ML estimates for real and hypothetical materials (not first-principles results).

amorphous Ge₀.₅₄Se₀.₂₉Te₀.₁₇ was studied in ML-r²SCAN (remark: a learned potential made the glass), where its dielectric constant κ (static) equals 25. Within ML-r²SCAN, monoclinic Tl₂NiGe₂O₈ in Cm is found to have an incompressibility of 109 GPa. Within an ML model of a dielectric-dependent hybrid + SOC, the Y₀.₅La₀.₅LuO₃/BaTiO₃ interface on Ba₀.₅Ca₀.₅HfO₃(001) (remark: this method failed a lab check) is found to have a valence band offset (La₀.₅Y₀.₅LuO₃ relative to BaTiO₃) of 0.0 eV. Within ML-r2SCAN+rVV10, GeAsSe2 in R-3m is found to have an incompressibility of 67 GPa. Within ML-r²SCAN, the (110) surface of BaCa2LaPd in P4/mmm is found to have a work function φ of 2.6 eV. Within ML-r2SCAN with HSE06 band edges, Nb₄N₅/GaN(0001̄) (remark: this method failed a lab check) is found to have a Schottky barrier to the conduction band of 1.0 eV. P42/nmc ZrO2(001) on F-43m GaP(110), fit 2 was studied in ML-r2SCAN+rVV10 with HSE06 band edges, where its valence band offset (ZrO₂ relative to GaP) equals -3.5 eV. Within ML-r²SCAN, tetragonal Mn₁₅GaZn₄ in P4/mmm is found to have a free-carrier plasma frequency of 3.2 eV. the β-Al₁.₅In₀.₂₅Ga₀.₂₅O₃/β-AlGaO₃ interface on β-AlGaO₃(001) was studied in an ML model of a dielectric-dependent hybrid + SOC (remark: this method failed a lab check), where its conduction band offset (β-AlGaO₃ relative to β-Al₁.₅In₀.₂₅Ga₀.₂₅O₃) equals 0.1 eV. In migration by the vacancy mechanism in Sr3In2Si2 in Immm (path: the easiest) was studied in ML-r2SCAN on a learned potential's paths, where its Em equals 0.9 eV. Within ML-HSE06, LiSc4CuO8 in Cmmm is found to have a predicted band gap of 2.4 eV. Within an ML model of a dielectric-dependent hybrid + SOC, the Bi₀.₅La₀.₅ScO₃/SrHfO₃ interface on KTaO₃(001) (remark: this method failed a lab check) is found to have a valence band offset (La₀.₅Bi₀.₅ScO₃ relative to SrHfO₃) of 1.3 eV. The (111) surface of Ga3SiSn2Pt15 in Cmmm was studied in ML-r²SCAN, where its surface energy per unit area equals 1.6 J m-2. Ra(OH)2 in C2/c was studied in ML-r²SCAN (remark: without LO-TO splitting), where its highest-frequency Γ mode without LO–TO splitting equals 3775 cm⁻¹. the AlSb/Ga₀.₅In₀.₅As interface on In₀.₈₇₅Al₀.₁₂₅As(001) was studied in ML-HSE06 + SOC (remark: this method failed a lab check), where its valence band offset (AlSb relative to In₀.₅Ga₀.₅As) equals 0.2 eV. Within ML-r2SCAN+rVV10, monoclinic KLaBr₄ in P2/m is found to have a hole effective mass of 2.8 m_e. The (100) surface of SrCoGe in Pnma was studied in ML-r²SCAN, where its surface energy per unit area equals 0.8 J m-2. Within ML-r²SCAN, the (101) surface plane of tetragonal HfCoC in P4₂/mmc is found to have a work function φ of 3.5 eV. Nd3NiB4 in C2/m was studied in ML-r²SCAN, where its incompressibility equals 85 GPa. The (101) surface of HfZrSb in I4/mmm was studied in ML-RPBE, where its E_ads(H) from RPBE equals -1.1 eV. the Ga₀.₅In₀.₅Sb/In₀.₆₂₅Al₀.₃₇₅As₀.₇₅Sb₀.₂₅ interface on InAs(001) was studied in ML-HSE06 + SOC (remark: this method failed a lab check), where its conduction band offset (In₀.₆₂₅Al₀.₃₇₅As₀.₇₅Sb₀.₂₅ relative to In₀.₅Ga₀.₅Sb) equals -0.3 eV. The (112̄0) surface plane of rhombohedral ordered Ga₀.₅Al₀.₅Te in R3m (from the bulk band edges) was studied in ML-r2SCAN+rVV10, where its ionization potential equals 4.9 eV. A dilute P solute in cubic Sb in Fm3̄m was studied in ML-r²SCAN, where its dissolution energy from the elemental solute equals 0.5 eV. The (010) surface of Cs5OCl2F in Cmc21 (from the bulk band edges) was studied in ML-r2SCAN+rVV10, where its ionization potential equals 2.4 eV. A dilute Cr solute in C in P63/mmc was studied in ML-r2SCAN+rVV10, where its dissolution energy from the elemental solute equals 5.0 eV. amorphous Te₀.₈₂Si₀.₁₈ was studied in ML-r2SCAN+D3 (remark: a learned potential made the glass), where its predicted band gap excluding tail states equals 1.1 eV. trigonal AcSc(PO₄)₂ in P3̄m1 was studied in ML-HSE06, where its predicted band gap equals 6.0 eV. R-3m RbTmS2(10-14) on P42/mnm SnO2(101), fit 2 was studied in ML-r2SCAN+rVV10 with HSE06 band edges (remark: 4f levels left out), where its valence band offset (RbTmS₂ relative to SnO₂) equals 2.0 eV. The (100) surface plane of monoclinic Ag₂Au₆Sb in C2/m was studied in ML-RPBE, where its ΔE_ads(CO) at the RPBE level equals -0.1 eV. amorphous Al₀.₆₂Mo₀.₃₈ was studied in ML-r²SCAN (remark: a learned potential made the glass), where its density (d) equals 5.8 g/cc. Within ML-r2SCAN+rVV10 with HSE06 band edges, ML BiOCl supported on Co(0001) (remark: this method failed a lab check) is found to have a Schottky barrier to the conduction band of -0.3 eV. The (10-10) surface of Mg6CoSn2 in P-62m was studied in ML-r²SCAN, where its work function φ equals 3.7 eV.